Within ML-r2SCAN+rVV10, Ni(111)/Si(111) (remark: this method failed a lab check) is found to have a work of separation of 3.77 J/m^2.

β-W(100)/SnO₂(100) was studied in ML-r2SCAN+rVV10 (remark: this method failed a lab check), where its work of separation equals 3.92 J/m^2.